Rough figures, taken from calculations and perturbed at random.

What does approximate HSE06 give for the migration barrier in all three dimensions of the Sn–vacancy pair moving on the B sublattice in zinc-blende boron nitride (F-43m, doubly negative)? 4.20 eV.
When the Ta–vacancy pair moving on the Rh sublattice in fcc elemental rhodium (Fm-3m) is treated with approximate r2SCAN, the migration barrier in all three dimensions is about 1.89 eV.
Approximate HSE06 predicts the migration barrier in all three dimensions for the As–vacancy pair moving on the Si sublattice in 3C-carborundum (F-43m, net charge 0, unpaired electrons: 1) to be about 4.86 eV.
Method: approximate r2SCAN; property: migration barrier in all three dimensions; structure: Sn migration by the vacancy mechanism in SiC (F-43m, 3C, on Si's site, paired with a vacancy of Si, charge -1, unpaired electrons: 1) (remark: The final single points moved r2SCAN's barrier by -0.13 eV, so it depends on the k-points, or on which electronic state a run finds; At the lowest form or the saddle a carrier is only weakly bound, and spreads over much of the supercell); value: about 4.0 eV.
In this work, the migration barrier in the (0 0 1) plane for the W–vacancy pair moving on the Ti sublattice in hcp titanium (P63/mmc) at the approximate r2SCAN level is about 1.16 eV.
The table lists the approximate HSE06 migration barrier in all three dimensions for K hopping between interstitial positions in cuprite red copper oxide (Pn-3m, singly positive) as 0.72 eV.
For Ti migration by the vacancy mechanism in NiSi2 (Fm-3m, fluorite-type, on Ni's site, paired with a vacancy of Ni) (remark: In r2SCAN the search met a form with two or more host atoms on other elements' sites, 1.3 eV under the path's top; The r2SCAN search in 96 sites also met a path whose top is at only about 2.2 eV), the migration energy along at least the [1 0 1] direction expected from approximate r2SCAN is 2.6 eV.
